Neural-network predictions for materials that may not exist

[ML-r2SCAN] Hf3Ir2Al (Cmmm): reflectivity (450 nm) = 46.7 %
[ML-r2SCAN] ZnAuAl2 (P4/mmm): reflectivity (450 nm) = 78.0 %